ML estimates for known or invented materials (not simulated directly)

Q: What does ML-DFT-r2SCAN give for AgV$_{16}$ScS$_{16}$ (P2$_{1}$2$_{1}$2$_{1}$)?
A: The low-frequency dielectric constant is 21.5.

Task: estimate the ML-DFT-r2SCAN result for the (10-17) facet of RuInO$_{4}$ (R-3m).
Answer: E$_{surf}$ 0.85 J m⁻²

Q: What does ML-DFT-r2SCAN give for Rb2S(AuN)4 (Imma)?
A: The clamped-ion dielectric permittivity ε(∞) is 5.19.

Task: estimate the ML-HSE06+SOC result for the interface of Al$_{0.4375}$Ga$_{0.5625}$As$_{0.375}$P$_{0.625}$ with AlP$_{0.4375}$As$_{0.5625}$, (001) orientation, at the in-plane lattice constant of GaAs (remark: this method failed a lab check).
Answer: valence band offset ΔE$_{v}$ (positive if lower in AlAs$_{0.5625}$P$_{0.4375}$) 0.29 eV

Task: estimate the ML-r2SCAN+rVV10 result for amorphous 37.4Al$_{2}$O$_{3}$–47.3SiO$_{2}$–15.3K$_{2}$O (mol%) (remark: a learned potential made the glass).
Answer: elastic modulus 65 GPa

Q: What does ML-DFT-PBEsol give for Fe$_{11}$Ge$_{5}$ (P4/mmm)?
A: The bulk resistivity at room temperature is 42.7 micro-ohm cm.

Q: What does ML-DFT-r2SCAN give for Cs9K3H24Rh4 (Fm-3m)?
A: The E$_{form}$ is -0.39 eV per atom.

Task: estimate the ML-DFT-r2SCAN result for Tl4CuAu3Ge4S16 (Cmmm).
Answer: bulk modulus B 20.0 GPa

Q: What does ML-DFT-r2SCAN give for Y$_{3}$Pt$_{4}$La$_{2}$Sb (P-4m2)?
A: The E$_{form}$ is -1.21 eV per atom.

Q: What does ML-DFT-r2SCAN give for the (0001) facet of Bi$_{2}$Ca$_{3}$Se$_{6}$ (R-3m)?
A: The E$_{surf}$ is 0.05 J m⁻².

Q: What does ML-DFT-r2SCAN give for the Hg impurity in Ni at T = 800 K?
A: The GB segregation free energy is -0.79 eV.

Q: What does ML-DFT-HSE06 give for Rh$_{8}$MgNa$_{15}$F$_{48}$ (P312)?
A: The predicted E$_{g}$ is 1.37 eV.